Estimates from a network trained on simulations for materials that may not exist (not simulated directly):

compound, symmetry, system, functional, isotopically pure lattice thermal conductivity [W/(m K)]
SrCa2Al2As4, Pnnm, at 300 K, ML-r2SCAN+rVV10, 4
As2CeLiZn, "P3m1, trigonal", 300 K, ML-r2SCAN+rVV10, 5